Wherever a method is named below, the value is a machine-learned estimate of what it would give, not a calculation or measurement. Some random noise has been added.

In estimated r2SCAN, the segregation energy (negative when the best interface site is more stable than a site inside the semiconductor) associated with Ti at an interstitial site at the interface of ScNiSi on silicon (100) (remark: an idealized interface) is -1.5 eV.
Using estimated r2SCAN, we find that the interfacial dopant segregation energy for a substitutional Ga atom at the junction of a-Al0.7Ca0.3O1.35 and SiGe3 (001) (remark: an idealized interface; a learned potential made the glass) is about 0.08 eV.
Next is W at an interstitial site located at the silicon (100)/a-HfO2 boundary (remark: an idealized interface; a learned potential made the glass), where estimated r2SCAN puts the dopant segregation energy at 0.3 eV.
In the estimated r2SCAN description of Bi on a host lattice site located at the germanium (100)/scandium boundary (remark: an idealized interface), the bulk-to-interface segregation energy is -0.9 eV.
Evaluating the segregation energy for a single C interstitial at an interface site in the palladium (fcc)/silicon (111) stack (remark: an idealized interface) with estimated r2SCAN gives -1.6 eV.
The estimated r2SCAN value of the segregation energy (minimum dopant energy over interface sites minus its energy within the semiconductor) for the Ta interstitial at the silicon (110) face beneath a layer of tungsten (remark: an idealized interface) is about -2.18 eV.
Estimated r2SCAN predicts the best-site segregation energy (interface minus semiconductor interior) for the Li_i defect at an interface site in the RhIn/silicon (100) stack (remark: an idealized interface) to be -1.55 eV.
With the estimated r2SCAN functional, the best-site segregation energy (interface minus semiconductor interior) for an interface between ScIr2 and SiGe (110) containing substitutional P (remark: an idealized interface) works out to -0.9 eV.
